A fitted model's guesses for known or invented materials:

We ran ML-r²SCAN+rVV10 on AmTl2CrS2N2 in P3m1 and found that its volume per atom is 19.9 Å³/atom.

We ran ML-r2SCAN on Co4Ni5 in C2/m and found that its largest atomic magnetic moment is 2.01 μ_B.